Estimates for ideal, clean interfaces

{"compound": "R-3m Sb2Te3(0001) on Pnma Sn2S3(001)", "method": "ML-predicted r²SCAN+rVV10", "work of separation W_sep [J m-2]": 0.24}
{"compound": "cubic LuMg(110) grown on rhombohedral RbLaS2(10-14)", "method": "ML-predicted r²SCAN+rVV10", "remark": "this method failed a lab check: work of separation", "work of separation W_sep [J m-2]": 0.77}
{"compound": "cubic Ta(110) grown on orthorhombic NiFe2O4(100) [spinel (110)]", "method": "ML-predicted r²SCAN+rVV10", "remark": "this method failed a lab check: work of separation", "work of separation W_sep [J m-2]": 3.28}
{"compound": "Im-3m Na(110) on C2/m CuAl(11-2)", "method": "ML-predicted r²SCAN+rVV10", "work of separation W_sep [J m-2]": 1.25}